Estimates, from a fitted model

Each compound, then its ML-estimated transverse sound velocity [km·s⁻¹]
SmNi0.96SbIr0.04: 2.5
Sr5Ni7As2P6: 2.8
CCl2: 1.6
Sc5Al3: 3.9
SrSb2Se4: 1.7
Br11Co2Cs7: 1.2
Ho-Fe-Mo compound HoFeMo (P6_3/mmc): 2.1
rubidium nitride (Rb3N): 1.2